ML estimates for possibly hypothetical materials

With ML-r2SCAN+rVV10, we obtain for CuPtTe4 in P2/m an enthalpy of formation of -0.22 eV atom⁻¹.
Calculations on Ta (110) bonded to YVO4 (110) (zircon structure) with ML-r2SCAN+rVV10 with HSE06 band edges yield a Schottky barrier Φ_n of 0.36 eV.
With ML-r2SCAN+rVV10 with HSE06 band edges, we obtain for Pm-3m LaPb3(110) on Pnma K2SO4(001) (remark: this method failed a lab check) a Schottky barrier Φ_n of 1.91 eV.
Calculations on tetragonal HfO2 (001) with an orthorhombic BiVO4 (010) overlayer with ML-r2SCAN+rVV10 (remark: this method failed a lab check) yield a work of separation W_sep of 1.70 J/m2.
With ML-DFT (r2SCAN), we obtain for Sc10Ge6N in P-3m1 an enthalpy of formation of -1.04 eV atom⁻¹.
Calculations on MgS3Zn2 in No. 71 with ML-DFT (r2SCAN) yield an enthalpy of formation of -1.05 eV atom⁻¹.
With ML-HSE06 with spin–orbit coupling, we obtain for Si0.40625Ge0.5625Sn0.03125/Ge0.59375Si0.40625 (substrate: Si0.9375Ge0.0625(001)) (remark: this method failed a lab check) a CBM of Si0.40625Ge0.59375 relative to Si0.40625Ge0.5625Sn0.03125 of 0.02 eV.
With ML-r2SCAN with HSE06's shift, we obtain for amorphous Ge48In10Se20Te22 (remark: a learned potential made the glass; this method failed a lab check) a predicted optical band gap E_g from the Tauc plot of 0.39 eV.